The ML-estimated average atomic volume of ZrNi0.17Fe0.83Si lies near 15.07 Å³.
yeah Ce0.99ScTi0.01O3 has an ML-estimated fundamental band gap of 3.39 electron volts